Surrogate-model predictions

[ML-estimated r²SCAN+rVV10] monoclinic Nb₂Se(100) on cubic LuMg(111): work of separation = 2.04 J/m²
[ML-estimated r²SCAN+rVV10] Cmcm Pd3Te2(010) on P63/mmc TiSe(10-10): work of separation = 1.45 J/m²
[ML-estimated r²SCAN+rVV10] P4132 Ta3Al2C(100) on Pca21 ZrO2(100) (remark: this method failed a lab check: work of separation): work of separation = 2.39 J/m²
[ML-estimated r²SCAN+rVV10] tetragonal MgF₂(100) on tetragonal PrOCl(001): work of separation = 0.32 J/m²
[ML-estimated r²SCAN+rVV10] cubic Pd(111) on tetragonal Nb₂₁S₈(110): work of separation = 4.65 J/m²
[ML-estimated r²SCAN+rVV10] P63/mmc Cd(0001) on P63mc CdSe(0001)A (remark: this method failed a lab check: work of separation): work of separation = 0.54 J/m²
[ML-estimated r²SCAN+rVV10] cubic Cu(100) on cubic ScB₁₂(111): work of separation = 4.16 J/m²
[ML-estimated r²SCAN+rVV10] tetragonal YB₄(001) on hexagonal CdS(11-20) (remark: this method failed a lab check: work of separation): work of separation = 2.14 J/m²
[ML-estimated r²SCAN+rVV10] P-6m2 LiPd(10-11) on I4/mcm Mo5Si3(100): work of separation = 2.92 J/m²
[ML-estimated r²SCAN+rVV10] cubic HfW₂(100) on orthorhombic Sr₃As₄(110) (remark: this method failed a lab check: work of separation): work of separation = 2.94 J/m²
[ML-estimated r²SCAN+rVV10] Fm-3m TiC(100) on P212121 Rb2S5(001) (remark: this method failed a lab check: work of separation): work of separation = 0.64 J/m²
[ML-estimated r²SCAN+rVV10] Im-3m W(111) on Pmmn CuTe(001): work of separation = 2.11 J/m²
[ML-estimated r²SCAN+rVV10] orthorhombic CuSe₂(101) on orthorhombic P(010) (remark: this method failed a lab check: work of separation): work of separation = 0.3 J/m²
[ML-estimated r²SCAN+rVV10] Cmcm TiSi2(001) on P4132 Ta3Al2C(100): work of separation = 3.45 J/m²
[ML-estimated r²SCAN+rVV10] orthorhombic PtSi(011) on cubic SrSe(100) (remark: this method failed a lab check: work of separation): work of separation = 0.81 J/m²
[ML-estimated r²SCAN+rVV10] orthorhombic Co₂Si(001) on hexagonal WN(0001): work of separation = 5.89 J/m²
[ML-estimated r²SCAN+rVV10] Pm-3m SrHg(110) on Pbcm CaNb2O4(010) (remark: this method failed a lab check: work of separation): work of separation = 1.07 J/m²
[ML-estimated r²SCAN+rVV10] hexagonal PtSn(10-10) on rhombohedral Sr₂NI(0001) (remark: this method failed a lab check: work of separation): work of separation = 0.27 J/m²
[ML-estimated r²SCAN+rVV10] hexagonal AuSn(10-10) on monoclinic Nb₆C₅(11-1): work of separation = 2.42 J/m²
[ML-estimated r²SCAN+rVV10] orthorhombic ZrSi(001) on trigonal SiTe₂(0001): work of separation = 1.59 J/m²
[ML-estimated r²SCAN+rVV10] F-43m InSb(110) on I-42d AgGaSe2(101): work of separation = 0.59 J/m²
[ML-estimated r²SCAN+rVV10] cubic NdCd(110) on cubic Cs₂TeCl₆(110) (remark: this method failed a lab check: work of separation): work of separation = 1.54 J/m²
[ML-estimated r²SCAN+rVV10] C2/m TiO(20-1) on I-42m Cu2CdSiTe4(001) (remark: this method failed a lab check: work of separation): work of separation = 1.52 J/m²
[ML-estimated r²SCAN+rVV10] cubic TiRe(110) on monoclinic MgGeO₃(110) (remark: this method failed a lab check: work of separation): work of separation = 1.65 J/m²
[ML-estimated r²SCAN+rVV10] cubic TiW(110) [bcc (110)] on cubic KCl(110) (remark: this method failed a lab check: work of separation): work of separation = 0.69 J/m²
[ML-estimated r²SCAN+rVV10] cubic SrPd₂(100) on cubic FeCo(110): work of separation = 2.58 J/m²
[ML-estimated r²SCAN+rVV10] hexagonal Ti₃Al(10-10) on tetragonal NbRu(101): work of separation = 4.47 J/m²
[ML-estimated r²SCAN+rVV10] tetragonal Ti₅Se₄(100) on cubic LaRu₂(111): work of separation = 1.57 J/m²
[ML-estimated r²SCAN+rVV10] orthorhombic BeSiN₂(100) on monoclinic AlNbO₄(20-1): work of separation = 1.06 J/m²
[ML-estimated r²SCAN+rVV10] cubic Ni(111) on tetragonal Co₂B(101): work of separation = 3.73 J/m²
[ML-estimated r²SCAN+rVV10] P63/mmc Ti3AlC2(0001) on Pmn21 Cu3PSe4(110) (remark: this method failed a lab check: work of separation): work of separation = 3.36 J/m²
[ML-estimated r²SCAN+rVV10] cubic Sc₃InN(100) on hexagonal NdGa₂(10-11): work of separation = 2.07 J/m²